- Ba14Zn6Sb4Te5Se9 (P-1): ML-r²SCAN+rVV10 predicted band gap E_g 1.08 eV
- Pr2SnSi2S8 (P-62m): ML-DFT (r2SCAN) (remark: 4f levels left out) predicted band gap E_g 1.90 eV
- cubic MgNiTeTi (#216): ML-DFT (r2SCAN) predicted band gap E_g 0.05 eV
- Al7O2F17 (C2/c): ML-r²SCANh predicted band gap E_g 7.30 eV